Surrogate-model predictions

cubic CdTe (100) on top of rhombohedral AgScO2 (01-12) was studied in ML-predicted r²SCAN+rVV10, where its work of separation per unit area equals 0.62 J/m^2. Fm-3m ThGe(100) on Pm-3m YAg(110) was studied in ML-predicted r²SCAN+rVV10, where its work of separation per unit area equals 1.85 J/m^2. Cmcm VB(111) on Fd-3m MgCu2(111) was studied in ML-predicted r²SCAN+rVV10, where its work of separation per unit area equals 3.67 J/m^2. R-3m KLaS2(10-14) on P4/nmm CaHBr(001) was studied in ML-predicted r²SCAN+rVV10, where its work of separation per unit area equals 0.23 J/m^2. rhombohedral SrZrN2 (10-14) on top of cubic K2PtCl6 (100) was studied in ML-predicted r²SCAN+rVV10, where its work of separation per unit area equals 0.97 J/m^2. cubic PtIn2 (111) on top of cubic Pd (100) was studied in ML-predicted r²SCAN+rVV10, where its work of separation per unit area equals 2.75 J/m^2. Within ML-predicted r²SCAN+rVV10, rhombohedral CaSnF6 (11-20) on top of monoclinic Ga4GeO8 (20-1) is found to have a work of separation per unit area of 1.29 J/m^2. Within ML-predicted r²SCAN+rVV10, monoclinic MoO2 (100) on top of cubic LiBr (110) (remark: this method failed a lab check: work of separation) is found to have a work of separation per unit area of 0.63 J/m^2. Within ML-predicted r²SCAN+rVV10, hexagonal CuS (0001) on top of tetragonal Rb2CaH4 (001) (remark: this method failed a lab check: work of separation) is found to have a work of separation per unit area of 0.75 J/m^2. tetragonal FePt (101) on top of tetragonal MnAl (001) was studied in ML-predicted r²SCAN+rVV10, where its work of separation per unit area equals 4.13 J/m^2. cubic BaNbO3 (100) on top of cubic CdS (110) was studied in ML-predicted r²SCAN+rVV10 (remark: this method failed a lab check: work of separation), where its work of separation per unit area equals 0.97 J/m^2. P63/mmc Ti2GaC(0001) on Fm-3m NbC(100) was studied in ML-predicted r²SCAN+rVV10, where its work of separation per unit area equals 4.03 J/m^2. Within ML-predicted r²SCAN+rVV10, cubic Fe (110) on top of cubic Al (100) is found to have a work of separation per unit area of 3.91 J/m^2. Within ML-predicted r²SCAN+rVV10, Fd-3m LaRu2(100) on C2/m CuAl(001) is found to have a work of separation per unit area of 3.18 J/m^2. tetragonal IrO2 (100) on top of cubic Mg2Si (111) was studied in ML-predicted r²SCAN+rVV10 (remark: this method failed a lab check: work of separation), where its work of separation per unit area equals 2.31 J/m^2. Within ML-predicted r²SCAN+rVV10, Im-3m Nb(110) on C2/c Y2SiO5(20-1) (remark: this method failed a lab check: work of separation) is found to have a work of separation per unit area of 1.67 J/m^2.